## magnesium mercury cadmium telluride (MgHg₂CdTe₄) (I4̄2m, #121), cadmium interstitial, at the chemical potential limit most favorable to the defect
ML-r²SCAN with HSE06 band edges results
remark: further charges may be stable
E_form at the VBM (q = 0): 1.93 eV

## strontium manganese sulfide (SrMn₃S₄) (Pm, #6), tellurium-for-sulfur substitution, at the chemical potential limit most favorable to the defect
ML-r²SCAN+rVV10 with HSE06 band edges results
remark: further charges may be stable
E_form at the VBM (q = 0): 0.37 eV

## copper hafnium telluride (Cu₂HfTe₃) (C2/m, #12), fluorine-for-tellurium substitution, at the chemical potential limit most favorable to the defect
ML-r²SCAN with HSE06 band edges results
remark: further charges may be stable
E_form at the VBM (q = 0): 2.12 eV

## barium aluminum arsenide (Ba₃Al₃As₅) (R3̄c, #167), oxygen-for-arsenic substitution, at the chemical potential limit most favorable to the defect
ML-r²SCAN+rVV10 with HSE06 band edges results
remark: further charges may be stable
E_form at the VBM (q = 0): 1.89 eV

## lanthanum vanadium oxide (LaV₃O₉) (P2₁/m, #11), molybdenum-for-vanadium substitution, at the chemical potential limit most favorable to the defect
ML-r²SCAN with HSE06 band edges results
remark: further charges may be stable
E_form at the VBM (q = 0): 0.80 eV

## Bi2HgSe2S2 (R-3m), interstitial Se, in the growth that favours it most
ML-r²SCAN+rVV10 with HSE06 band edges results
remark: further charges may be stable
E_form at the VBM (q = 0): 1.49 eV

## calcium scandium gallium oxide (CaSc₄Ga₈O₁₉) (Pm, #6), gallium vacancy, at the chemical potential limit most favorable to the defect
ML-r²SCAN with HSE06 band edges results
remark: further charges may be stable
E_form at the VBM (q = 0): 5.39 eV

## cesium gallium phosphide (CsGaP₂) (P4̄2₁m, #113), cesium-on-gallium antisite, at the chemical potential limit most favorable to the defect
ML-r²SCAN with HSE06 band edges results
remark: further charges may be stable
E_form at the VBM (q = 0): 3.14 eV

## calcium vanadium oxide (Ca₂V₂O₇) (C2/m, #12), interstitial hydrogen, at the chemical potential limit most favorable to the defect
ML-r²SCAN with HSE06 band edges results
remark: further charges may be stable
E_form at the VBM (q = 0): 1.03 eV

## magnesium mercury tin arsenide (MgHgSn₂As₄) (I4̄, #82), scandium-for-mercury substitution, at the chemical potential limit most favorable to the defect
ML-r²SCAN+rVV10 with HSE06 band edges results
remark: further charges may be stable
E_form at the VBM (q = 0): 1.20 eV

## Al2Te3 (P-3m1), V on Al's site, in the growth that favours it most
ML-r²SCAN+rVV10 with HSE06 band edges results
remark: further charges may be stable
E_form at the VBM (q = 0): 0.45 eV

## mercury gallium telluride (HgGa₂Te₄) (I4̄, #82), zinc-for-gallium substitution, at the chemical potential limit most favorable to the defect
ML-r²SCAN+rVV10 with HSE06 band edges results
remark: further charges may be stable
E_form at the VBM (q = 0): 0.96 eV

## silver beryllium tin selenide (Ag₂BeSnSe₄) (I4̄2m, #121), bromine-for-selenium substitution, at the chemical potential limit most favorable to the defect
ML-r²SCAN+rVV10 with HSE06 band edges results
remark: further charges may be stable
E_form at the VBM (q = 0): 1.21 eV

## Ag2ScGaS4 (I-4), Ag on Sc's site, in the growth that favours it most
ML-r²SCAN with HSE06 band edges results
remark: further charges may be stable
E_form at the VBM (q = 0): 1.08 eV

## BiSbS₃ (P2/m, #10), antimony-on-bismuth antisite, at the chemical potential limit most favorable to the defect
ML-r²SCAN+rVV10 with HSE06 band edges results
remark: further charges may be stable
E_form at the VBM (q = 0): -0.01 eV

## TcSeS (P6₃mc, #186), selenium vacancy, at the chemical potential limit most favorable to the defect
ML-r²SCAN+rVV10 with HSE06 band edges results
remark: further charges may be stable
E_form at the VBM (q = 0): 1.77 eV